Surrogate-model predictions

ML-estimated r²SCAN+rVV10 predicts that cubic CoGa(110) on a trigonal AlAsO₄(10-12) substrate (remark: this method failed a lab check: work of separation) has an interfacial work of separation of 1.93 J/m2.

ML-estimated r²SCAN+rVV10 gives C2/c NdB3O6(10-1) on Pnma PrScO3(101) an interfacial work of separation of 1.61 J/m2.

ML-estimated r²SCAN+rVV10 predicts that Sb(0001)/MoB₂(10−14) (remark: this method has passed no lab check, and failed one on pairs that react) has an interfacial work of separation of 1.19 J/m2.

ML-estimated r²SCAN+rVV10 gives Pd(111)/VSi₂(0001) (remark: this method has passed no lab check, and failed one on pairs that react) an interfacial work of separation of 4.43 J/m2.

ML-estimated r²SCAN+rVV10 gives P-6m2 WN(0001) on R-3m CuGaO2(01-12) (remark: this method failed a lab check: work of separation) an interfacial work of separation of 2.5 J/m2.

ML-estimated r²SCAN+rVV10 predicts that Ag(001) on CaF2(110) (fluorite structure) (remark: this method failed a lab check: a work of adhesion's change between two substrates) has an interfacial work of separation of 0.52 J/m2.

ML-estimated r²SCAN+rVV10 gives Nb(110)/ZnWO₄(010) (remark: this method failed a lab check: a work of adhesion's change between two substrates) an interfacial work of separation of 2.1 J/m2.

ML-estimated r²SCAN+rVV10 gives cubic Rh(111) on an orthorhombic Cr₃C₂(100) substrate an interfacial work of separation of 5.31 J/m2.

ML-estimated r²SCAN+rVV10 predicts that cubic Co₂MnSn(100) on an orthorhombic CrB(111) substrate has an interfacial work of separation of 4.61 J/m2.

ML-estimated r²SCAN+rVV10 predicts that R-3m PtTe(0001) on C2/c ZnSiO3(110) (remark: this method failed a lab check: work of separation) has an interfacial work of separation of 0.38 J/m2.

ML-estimated r²SCAN+rVV10 gives Fm-3m Au(110) on Fd-3m LaNi2(110) an interfacial work of separation of 3.3 J/m2.

ML-estimated r²SCAN+rVV10 gives R-3m CdCl2(0001) on P-3m1 TiS2(0001) an interfacial work of separation of 0.22 J/m2.

ML-estimated r²SCAN+rVV10 gives Sr(001)/PbO(001) (remark: this method failed a lab check: a work of adhesion's change between two substrates) an interfacial work of separation of 0.4 J/m2.

ML-estimated r²SCAN+rVV10 predicts that cubic Yb(111) on a cubic SrHg(110) substrate has an interfacial work of separation of 1.39 J/m2.

ML-estimated r²SCAN+rVV10 predicts that orthorhombic NiB(111) on a rhombohedral NaScO₂(10-14) substrate (remark: this method failed a lab check: work of separation) has an interfacial work of separation of 0.96 J/m2.

ML-estimated r²SCAN+rVV10 gives I4/m Ti5Te4(110) on Fm-3m HfC(100) an interfacial work of separation of 0.86 J/m2.